Surrogate-model predictions

estimated r2SCAN+rVV10 gives P4/mmm CoPt(001) on Fm-3m Pd(111) a work of separation of 3.96 J/m². estimated r2SCAN+rVV10 gives Ia-3 Pr<sub>2</sub>O<sub>3</sub>(110) covered by Fm-3m Pt(110) (remark: this method failed a lab check: work of separation) a work of separation of 2.27 J/m². estimated r2SCAN+rVV10 gives Pnma PdGe(101) on P63/mmc PdTe(10-10) a work of separation of 1.34 J/m². estimated r2SCAN+rVV10 predicts that Fm-3m PaN(111) covered by Cmcm SrSn(001) has a work of separation of 1.86 J/m². estimated r2SCAN+rVV10 gives P-3m1 ZrS<sub>2</sub>(0001) covered by F-43m GaN(111)A a work of separation of 1.27 J/m². estimated r2SCAN+rVV10 gives F-43m GaN(111)A on R-3m RbSmO2(0001) a work of separation of 0.61 J/m². estimated r2SCAN+rVV10 predicts that P6<sub>3</sub>/mmc Dy(10-10) covered by Cmcm SrSn(111) has a work of separation of 1.37 J/m². estimated r2SCAN+rVV10 predicts that Pna2<sub>1</sub> MgGeN<sub>2</sub>(010) covered by Pm-3m Fe<sub>4</sub>N(100) (remark: this method failed a lab check: work of separation) has a work of separation of 2.98 J/m². estimated r2SCAN+rVV10 gives P6/mmm YSi2(10-11) on Pnma Cr3C2(100) a work of separation of 3.31 J/m². estimated r2SCAN+rVV10 predicts that P2<sub>1</sub>3 ZrOS(110) covered by I4/mmm Pt<sub>2</sub>Si(100) (remark: this method failed a lab check: work of separation) has a work of separation of 1.6 J/m². estimated r2SCAN+rVV10 gives Pmn2<sub>1</sub> Ag<sub>3</sub>PSe<sub>4</sub>(010) covered by P-3m1 ZrTe<sub>2</sub>(0001) (remark: this method failed a lab check: work of separation) a work of separation of 0.29 J/m². estimated r2SCAN+rVV10 predicts that Im-3m V(111) covered by P-31c Ti<sub>6</sub>O(0001) has a work of separation of 4.47 J/m².